Output of a DFT surrogate for known or invented materials (not first-principles results)

## SrMgIn11 (C2/m)
ML-r²SCAN results
longitudinal sound velocity: 2.75 km/s

## Tb2Zn6Ge3 (P-62m)
ML-r²SCAN results
longitudinal sound velocity: 4.58 km/s